Estimated by a model fitted to DFT

Calculations on the Li_Ga-Co_i pair in beta-Ga2O3 in C2/m with ML-predicted HSE06 yield an association energy for Li_Ga(-2) + Co_i(+2) → Li_Ga–Co_i(0) of 2.59 eV.
With ML-HSE06, we obtain for indium on the hafnium site next to interstitial beryllium in monoclinic HfO2 a complex binding energy for total charge -2 of 0.19 eV.
With ML-predicted HSE06, we obtain for a Fe atom at an interstitial site beside a Mg_Si substitution in Si-I a fixed-charge binding energy for Mg_Si(-2) + Fe_i(+1) → Mg_Si–Fe_i(-1) of 1.33 eV.
Calculations on Mn occupying one Ga site adjacent to Y on the Ga sublattice in wurtzite GaN in P63mc with surrogate HSE06 yield a binding energy, neutral complex from neutral partners of 0.24 eV.